crystal; method; remark; work of separation [J/m²]
V(110) on Ca-ended CaTiO3(010) (orthorhombic perovskite structure); ML-r2SCAN+rVV10; this method failed a lab check; 1.78